monolayer SnS2 on CoSi2(110) by ML-r²SCAN+rVV10 with HSE06 band edges (remark: this method failed a lab check) => n-type SBH 0.58 eV
ML α-In2Se3 (tetrahedral In down) in contact with Cu (100) by ML-r²SCAN+rVV10 with HSE06 band edges (remark: this method failed a lab check) => n-type SBH 0.21 eV